Task: estimate the ML-r2SCAN+rVV10 with HSE06 band edges result for R-3m RbSmO2(0001) on F-43m BeSe(110) (remark: 4f levels left out).
Answer: VBO (RbSmO2 − BeSe) 2.30 eV

Task: estimate the ML-HSE result for Ge on the Se site in Ba2GeSe4 in P21/m, #11 (remark: further charges may be stable).
Answer: (0/-1) defect level above the top of the valence band 1.61 eV

Q: What does ML-r²SCAN give for Ni4Ag9Au15S8 in I213?
A: The estimated energy gap is 0.00 eV.

Task: estimate the ML-HSE result for amorphous B48Sb47Ti5 oxynitride with 23% N (remark: a learned potential made the glass).
Answer: estimated Eg including tail states 2.99 eV

Q: What does ML-r2SCAN with HSE06's shift give for Ge49Se47S4 glass (at.%) (remark: a learned potential made the glass; this method failed a lab check)?
A: The estimated Tauc optical gap is 0.91 eV.

Q: What does ML-r²SCAN give for Nb3Ni on amorphous Al2O3 (remark: a learned potential made the glass; this method failed a lab check)?
A: The effective work function (EWF) is 3.93 eV.

Q: What does ML-r2SCAN with HSE06's shift give for Hf0.73Si0.15Y0.12O1.094N0.564 glass (remark: a learned potential made the glass; this method failed a lab check)?
A: The estimated Tauc optical gap is 3.75 eV.

Q: What does ML-r2SCAN+rVV10 give for a BaAu2P4 (011) [Fddd]/In2Si2O7 (110) [C2/m] stack (remark: this method failed a lab check)?
A: The work of separation is 1.04 J/m2.